Estimated by a model fitted to DFT

the NbAs(101)/Cu(100) interface was studied in surrogate r2SCAN+rVV10, where its work of separation equals 2.7 J/m².